Machine-learning estimates for materials that may not exist (not first-principles results)

Compound; Space group; Case; Functional; Remark; (0/+) CTL below the CBM [eV]
tin disulfide; R-3m, rhombohedral; iridium on the tin site (Ir_Sn); ML-HSE06 hybrid DFT; further charges may be stable; 1.43
Ca3GaAs3; P21/c, monoclinic; vacancy on the arsenic sublattice (V_As); ML-r2SCAN with HSE06 band edges; further charges may be stable; 0.44
Ac2MoO6; Pmn21; interstitial H; ML-r2SCAN with HSE06 band edges; further charges may be stable; 0.96
ZnSnP2; I-42d; Gd on Zn's site; ML-HSE06 hybrid DFT; "further charges may be stable; 4f levels left out"; 0.03
magnesium oxide; Fm-3m, cubic; oxygen interstitial (O_i); ML-HSE06 hybrid DFT; further charges may be stable; 5.89
MnO2; Iba2; Cr on Mn's site; ML-r2SCAN with HSE06 band edges; further charges may be stable; 1.63
TiZrO4; Cm; Zr vacancy; ML-HSE06 hybrid DFT; further charges may be stable; 3.28
ZnGa2GeN4; I-42m, tetragonal; antimony on the germanium site (Sb_Ge); ML-r2SCAN with HSE06 band edges; further charges may be stable; 0.04
molybdenum sulfide selenide; R3m, rhombohedral; hydrogen interstitial (H_i); ML-r2SCAN+rVV10 with HSE06 band edges; further charges may be stable; 0.36
Mg2V2O7; P-1; Mo on V's site; ML-DD-RSH-CAM; further charges may be stable; 1.65
La7GdC6; I-43d, cubic; hafnium on the lanthanum site (Hf_La); ML-r2SCAN with HSE06 band edges; further charges may be stable; 0.00
chalcopyrite magnesium germanium phosphide; -; germanium-on-phosphorus antisite defect (Ge_P); ML-r2SCAN with HSE06 band edges; further charges may be stable; 1.75
NaDySe2; R-3m; Ca on Na's site; ML-HSE06 hybrid DFT; "further charges may be stable; 4f levels left out"; 0.03
Li4H6O5; C2221; interstitial O; ML-r2SCAN with HSE06 band edges; further charges may be stable; 5.65
hafnium nickel tin; F-43m, cubic; hydrogen interstitial (H_i); ML-HSE06 hybrid DFT; further charges may be stable; 0.00
beryllium sulfide; P3m1, trigonal; sulfur interstitial (S_i); ML-HSE06 hybrid DFT; further charges may be stable; 3.51